Machine-learning estimates for real and hypothetical materials (not first-principles results).

Crystal  Space group  Case  Functional  Remark  Result
Co₂N₂Sr  #140  -  ML-r2SCAN  -  formation energy -0.3 eV/atom
As₄Si₂Sr₃  #15  phosphorus at the arsenic position, optimal growth conditions for forming the defect  ML-r2SCAN+rVV10 with HSE06 band edges  further charges may be stable  formation energy with Fermi level in mid gap 0.0 eV
Cu₂Sc₃Zn  #173  (101̄0) slab  ML-r2SCAN  -  surface energy 1.5 J/m2
La2S3  P-31m  (0001) surface  ML-r2SCAN  -  ionization energy 6.7 eV
lanthanum fluorosulfide (001) deposited on platinum diarsenide (100)  -  -  ML-r2SCAN+rVV10  this method failed a lab check  work of separation 0.8 J/m²
Bi₂CaO₆Sn  #146  -  ML-DD-r2SCANH with spin-orbit coupling  -  predicted band gap 4.5 eV
germanium monoxide  #146  -  ML-r2SCAN+rVV10  -  shear modulus 22 GPa
NdBi3O6  R3  C on O's site  ML-HSE06  further charges may be stable; 4f levels left out  transition level above valence band (0/-1) 1.9 eV
Mn₂S₈VY₃  #166  -  ML-r2SCAN  -  predicted band gap 0.7 eV
Mo₂OW₂  #166  -  ML-r2SCAN  -  formation energy -0.4 eV/atom
Sc2OsAl  P4/mmm  -  ML-r2SCAN  -  formation energy -0.6 eV/atom
Ra2Mg3H10  P4/mbm  (211) surface  ML-r2SCAN  -  ionization energy 5.1 eV